Estimated by a model fitted to DFT

According to ML-estimated r²SCAN+rVV10, cubic ScPt₃(100)/kesterite Cu₂ZnSnS₄(001) (remark: this method failed a lab check: work of separation) has an interfacial work of separation of 2.23 J m⁻².
According to ML-estimated r²SCAN+rVV10, a NiAl(110)/orthorhombic perovskite-type YAlO₃(100) stack (remark: this method failed a lab check: a work of adhesion's change between two substrates) has an interfacial work of separation of 1.41 J m⁻².
According to ML-estimated r²SCAN+rVV10, bcc Na(100)/orthorhombic Zn₂SnO₄(010) [spinel (110)] (remark: this method failed a lab check: work of separation) has an interfacial work of separation of 2.5 J m⁻².
According to ML-estimated r²SCAN+rVV10, cubic SnTe(110)/perovskite YScO₃(100) has an interfacial work of separation of 0.66 J m⁻².
At the ML-estimated r²SCAN+rVV10 level, Cmmm BiTi8O7(010) on R32 Ni3Se2(10-11) shows an interfacial work of separation of 1.05 J m⁻².
According to ML-estimated r²SCAN+rVV10, P63/mmc Tb(10-11) on Fm-3m MgO(100) (remark: this method failed a lab check: work of separation) has an interfacial work of separation of 0.83 J m⁻².
At the ML-estimated r²SCAN+rVV10 level, tetragonal CdSnP₂(101)/tetragonal MnO₂(110) shows an interfacial work of separation of 1.32 J m⁻².
According to ML-estimated r²SCAN+rVV10, a Hf(0001)/TiO2-terminated cubic perovskite-type BaTiO₃(001) stack (remark: this method failed a lab check: a work of adhesion's change between two substrates) has an interfacial work of separation of 3.3 J m⁻².
According to ML-estimated r²SCAN+rVV10, cubic RuAl(111)/orthorhombic PbBr₂(001) (remark: this method failed a lab check: work of separation) has an interfacial work of separation of 1.39 J m⁻².
According to ML-estimated r²SCAN+rVV10, orthorhombic SrHfO₃(010)/orthorhombic BaTiO₃(100) has an interfacial work of separation of 3.13 J m⁻².
At the ML-estimated r²SCAN+rVV10 level, hexagonal WC(101̄0)/monoclinic TaS₃(102̄) shows an interfacial work of separation of 0.73 J m⁻².
At the ML-estimated r²SCAN+rVV10 level, cubic YZn(111)/cubic Pd₁₃Te₃(111) shows an interfacial work of separation of 4.24 J m⁻².
At the ML-estimated r²SCAN+rVV10 level, orthorhombic RuB₂(001)/hexagonal Zr(101̄1) shows an interfacial work of separation of 4.87 J m⁻².
According to ML-estimated r²SCAN+rVV10, I-42d SiO2(101) on Pnma SrCaGe(100) has an interfacial work of separation of 2.17 J m⁻².
At the ML-estimated r²SCAN+rVV10 level, orthorhombic ScGe(111)/tetragonal Bi₂O₂Se(112) (remark: this method failed a lab check: work of separation) shows an interfacial work of separation of 1.2 J m⁻².
At the ML-estimated r²SCAN+rVV10 level, rock-salt TbAs(100)/cubic Ir(111) shows an interfacial work of separation of 2.92 J m⁻².